All results below come from a machine-learned surrogate that estimates what the named method would give; none is a calculation or measurement. Some random noise has been added.

If ML-estimated HSE06 is used for the nearest-neighbour configuration of an extra Ag atom between lattice sites and S on the N sublattice in Si3N4, the resulting binding energy (neutral pair relative to its separate neutral parts, positive if bound) is 0.7 eV.
When a defect pair in Cu2O (Pn-3m) with the P-on-O substitution next to an extra C atom between lattice sites is treated with ML-estimated HSE06, the neutral binding energy (referenced to the two isolated neutral defects, positive if pairing is favoured) is 0.70 eV.
Modelling the Zr_Ti substitutional defect with a vacancy left by a missing Ti atom as its nearest neighbour in rutile TiO2 (remark: all defects neutral) with ML-estimated HSE06, one finds that the pair binding energy is 0.0 eV.
The ML-estimated HSE06 result for the binding energy (neutral pair relative to its separate neutral parts, positive if bound) of a pair of adjacent defects in La2O3 (P-3m1) comprising a single Au interstitial and interstitial N is 2.0 eV.
Our ML-estimated HSE06 estimate of the neutral-pair binding energy (positive when the pair is more stable than its separate neutral parts) for monolayer MoTe2 containing a single F atom replacing Mo and one Au atom adsorbed on the sheet as nearest neighbours is about 3.21 eV.
For the 1NN complex of a single Na atom replacing Ca with one Sc atom in place of a host Ca atom in fluorite CaF2, the neutral-pair binding energy expected from ML-estimated HSE06 is 7.2 eV.
In this work, the defect-pair binding energy for N at an interstitial site and substitutional Bi on the O site on neighbouring sites in hexagonal La2O3 (remark: all defects neutral) at the ML-estimated HSE06 level is 0.9 eV.
The ML-estimated HSE06 value of the defect-pair binding energy for the first-neighbour pair formed by substitutional Be on the Si site and substitutional In on the Si site in Si3N4 (P63/m) (remark: all defects neutral) is 1.2 eV.
